Every entry in this file is a machine-learned estimate of what the listed functional would return, not a calculated or measured result. Some random noise has been added.

Based on estimated HSE06, the defect-pair binding energy (all species neutral, positive for attraction) for one Cl atom in an interstitial position next to the Ru_i defect in Si is estimated at about 0.2 eV.
Applied to the Na_Si substitutional defect adjacent to a single Cr interstitial in SiGe, ordered as zinc blende (the real alloy is random), estimated HSE06 gives the association energy (energy released on pairing, with all species neutral) as 1.9 eV.
System: a dopant-vacancy complex of composition S2TeV in germanium; functional: estimated HSE06; vacancy-dopant cluster binding energy (amount by which the neutral cluster lies below all its isolated neutral parts): 7.1 eV.
The predicted cluster binding energy (isolated neutral vacancy and dopants minus the neutral cluster) for the Bi2N2V cluster in silicon, using estimated HSE06, is 8.77 eV.
In this work, the neutral-state binding energy for one Cl atom in an interstitial position adjacent to Br on the Ge sublattice in Ge (Fd-3m) at the estimated HSE06 level is about 2.1 eV.
Q: What is the estimated HSE06 pair binding energy (neutral charge states, negative if unbound) for the Na_Si substitutional defect and interstitial C side by side in Si? A: 3.3 eV.
Method: estimated HSE06; property: trap binding energy (last interstitial only, all species neutral, positive if trapped); structure: Ge containing Ru at an interstitial site attached to the B3V complex; value: about 4.0 eV.
Estimated HSE06 pair binding energy (energy of the isolated neutral defects minus that of the neutral pair) for the nearest-neighbour pair of the O_i defect and one Mg atom in place of a host Si atom in Si: about 1.0 eV.
